Approximate values: calculated results with some random noise added.

Checked the approximate r2SCAN ΔE_seg (deepest site) for a solid solution of phosphorus in silver at a temperature of 550 K and got -0.98 eV.
Here the ΔE_seg (deepest site) for a solid solution of silver in copper at a temperature of 450 K is given by approximate r2SCAN as -0.85 eV.
With the approximate r2SCAN functional, the ΔE_seg (deepest site) for a solid solution of lithium in palladium at a temperature of 800 K works out to about -0.1 eV.
The approximate r2SCAN result for the ΔE_seg (deepest site) of a solid solution of titanium in aluminum at a temperature of 600 K is -0.57 eV.
Evaluating the ΔE_seg (deepest site) for a solid solution of titanium in rhodium at a temperature of 400 K with approximate r2SCAN gives -0.45 eV.
